Surrogate-model predictions

At the ML-estimated HSE06 hybrid DFT level, S on O's site next to Sc on Si's site in Si2N2O (space group Cmc21) shows an Eb for (S_O–Sc_Si)′ from S_O× + Sc_Si′ (positive = bound) of 0.22 eV.